Approximate values from a learned model (not first-principles results):

ML-r2SCAN predicts that a (111) slab of orthorhombic Ba2SiIr3 (Fmmm) has a surface energy of 0.87 J/m2.

ML-r²SCAN+rVV10 predicts that a (110) slab of cubic HfRh3N (Pm-3m) has a surface energy of 2.27 J/m2.

ML-r²SCAN+rVV10 predicts that a (111) slab of cubic Pd2InSb (Fm-3m) has a surface energy of 0.92 J/m2.

ML-r2SCAN gives a (021) slab of orthorhombic Ta6CrRu5 (Cmmm) a surface energy of 2.73 J/m2.

ML-r²SCAN+rVV10 gives a (010) slab of monoclinic C8H8Br2F2 (P21/c) a surface energy of 0.11 J/m2.

ML-r2SCAN gives a (10-17) slab of rhombohedral MgGeBi2 (R-3m) a surface energy of 0.36 J/m2.

ML-r2SCAN predicts that a (021) slab of orthorhombic Mo25Re3 (Amm2) has a surface energy of 3.28 J/m2.

ML-r2SCAN predicts that a (11-20) slab of rhombohedral ZnMgGeO4 (R-3) has a surface energy of 1.17 J/m2.